Estimates, from a fitted model

# ML-estimated enthalpy of formation [eV atom⁻¹]; ML-estimated shear modulus [gigapascals]; ML-estimated thermal conductivity [W/(cm K)]; ML-estimated modulus of compression [GPa]
Se₃Tl₂ = -0.23, 9, 0.0054, 22.2
RbCa2Ta3S10 = -1.44, 20, 0.009, 33.6
ErGa₃H₁₂ = -0.06, 8, 0.034, 12.4
Sc23O4 = -1.04, 43, 0.08, 76
Cu₃SbTe₃ = -0.14, 13, 0.012, 35.3
ReAg4NO4 = -0.60, 15, 0.008, 49.8
Ge₆Sr [No. 194] = -0.22, 33, 0.063, 58
B₄Sb₃ = 0.16, 77, 0.55, 102